Estimates, from a fitted model

Columns: ML-estimated band-gap energy [eV]; ML-estimated bulk modulus [GPa]; ML-estimated Debye temperature θ_D [K]; ML-estimated volume per atom [Å³/atom]; ML-estimated highest phonon frequency [cm⁻¹]
MnRuC5Cl3O5, 3.42, 14.1, 212, 19.20, 1716
K₆TeI₄, 3.67, 12.8, 137, 43.4, 133
ZnSi2Ag2S6, 3.13, 47.7, 271, 20.7, 582
BiAs4Se8, 1.27, 28.7, 183, 25.6, 267
Co0.9Ni0.1TiO3, 2.25, 182, 566, 10.29, 714
Cr0.92Fe0.08F4, 2.25, 20.2, 307, 12.76, 755
ZnCu₁.₉₄Ag₀.₀₆GeS₄, 2.15, 83, 342, 18.83, 391
Ag₄Ba₈GaS₁₃Sm, 2.40, 49.5, 233, 26.4, 333
Cs0.04Rb0.96BiC4S4N4, 2.95, 14.1, 183, 20.6, 2077
RbP₃Pb₀.₉₅Ba₀.₀₅O₉, 4.83, 37.2, 314, 14.83, 1194
K₃NaCdCl₆, 5.47, 19.3, 210, 27.2, 266
Ca₂TiSe₃F₂, 0.92, 51, 277, 20.1, 442
As₈.₆Pb₅S₁₈F₀.₄, 1.97, 25.7, 187, 23.7, 415
Lu0.77Tm0.23VO4, 3.67, 142, 409, 12.92, 907
Ba₂CaSe₃, 3.47, 43.1, 227, 32.4, 185
Nb₀.₈₅Tl₀.₁₅S₂, 0.52, 55, 261, 20.8, 462
CrGeB₅, 1.23, 188, 864, 8.87, 907
K0.15Cs0.85AlH4, 5.77, 10.2, 206, 18.83, 1836
Ba2CdSb2, 0.75, 33.9, 181, 36.9, 148
Rb₄(ZrS₅)₃, 2.46, 26.0, 232, 26.2, 491
CuSb0.49Al0.51Se2, 1.48, 48.5, 229, 23.1, 347
Ag₁.₆Cu₁.₄PS₄, 2.41, 70, 255, 19.41, 522
Ni₀.₃₉Ge₀.₆₁S, 0.81, 53, 302, 18.00, 375
Gd₂S₀.₉₅Se₀.₀₅O₂, 4.41, 116, 371, 17.19, 467
SrIn1.6S2Ga0.4Se2, 2.68, 37.7, 217, 26.7, 357
Yb₂MnO₄, 3.51, 140, 373, 13.37, 610
Nb2ZnS6 (space group C2/m), 1.10, 45.4, 269, 20.4, 436
CdSnW3N8, 1.79, 135, 343, 13.67, 1008
Al0.9Ga0.1AgTe2, 2.10, 43.6, 185, 29.6, 322
As₂Hg₁.₉₅C₀.₀₅O₇, 3.14, 81, 250, 13.80, 998
Sn₀.₈Si₀.₂, 0.34, 54, 232, 30.2, 318
Ta₂Ag₀.₈₅Ca₀.₁₅F₁₂, 2.90, 15.9, 176, 14.93, 784